ML-r2SCAN+rVV10 with HSE06 band edges predicts that an InSe(0001) [R3m]/SrMnO3(100) [Pm-3m] heterostructure has a ΔEv (InSe relative to SrMnO3) of 1.1 eV. ML-r2SCAN+rVV10 with HSE06 band edges predicts that a ZnS(110) [F-43m]/Ca2ZnN2(110) [I4/mmm] heterostructure has a ΔEv (ZnS relative to Ca2ZnN2) of -0.5 eV. ML-r2SCAN+rVV10 with HSE06 band edges predicts that a Sc2O3(100) [Ia-3]/P2O5(100) [Pnma] heterostructure has a ΔEv (Sc2O3 relative to P2O5) of 3.3 eV. ML-r2SCAN+rVV10 with HSE06 band edges gives I-42d MgGeAs2(100) on Fm-3m ZrO2(111) a ΔEv (MgGeAs2 relative to ZrO2) of 3.4 eV.